{"formula": "Zr0.9Si0.05Ta0.05O2.025 glass", "xc": "ML-DFT (r2SCAN)", "remark": "a learned potential made the glass", "DC dielectric constant": 23}
{"formula": "amorphous Ge46Ga29Sb25 oxide", "xc": "ML-DFT (r2SCAN)", "remark": "a learned potential made the glass", "DC dielectric constant": 10}